| Formula | Method | Remark | ΔEf [eV per atom] |
|---|---|---|---|
| melt-quenched amorphous Si23S66Se11 | ML-r2SCAN+D3 | a learned potential made the glass | -0.39 |
| melt-quenched amorphous 44.4MgO-38.6SiO2-17La2O3 (mol%) | ML-r²SCAN | a learned potential made the glass | -3.21 |
| amorphous Si72Ta22Y6 oxynitride with 6% N | ML-r²SCAN | a learned potential made the glass | -2.82 |
| melt-quenched amorphous Ga0.51Ti0.49O0.909N0.557 | ML-r²SCAN | a learned potential made the glass | -1.90 |
| melt-quenched amorphous Ta0.43Y0.3Si0.27O1.257N0.539 | ML-r²SCAN | a learned potential made the glass | -2.56 |
| melt-quenched amorphous GaO0.75N0.5 | ML-r²SCAN | a learned potential made the glass | -1.60 |
| melt-quenched amorphous 51.2Al2O3-42.5SiO2-6.3La2O3 (mol%) | ML-r²SCAN | a learned potential made the glass | -3.13 |
| melt-quenched amorphous S23Ga9Si6Sb50Se12 | ML-r2SCAN+D3 | a learned potential made the glass | -0.20 |
| amorphous Sb50Al50 oxynitride with 24% N | ML-r²SCAN | a learned potential made the glass | -1.93 |
| melt-quenched amorphous As17Al13Te70 | ML-r2SCAN+D3 | a learned potential made the glass | -0.03 |
| melt-quenched amorphous Si0.71La0.25Al0.04O1.108N0.498 | ML-r²SCAN | a learned potential made the glass | -2.51 |
| melt-quenched amorphous Se14Si8Te78 | ML-r2SCAN+D3 | a learned potential made the glass | 0.06 |